Neural-network predictions for possibly hypothetical materials.

compound	symmetry	theory	predicted band gap [eV]
tetragonal Ba2Cs2AsP	P4mm	ML-HSE06 hybrid DFT	1.4